Machine-learning estimates, not calculations

formula	theory	interface separation energy [J/m²]
F-43m GaP(110) on F-43m ZnTe(110)	ML-r2SCAN+rVV10	0.22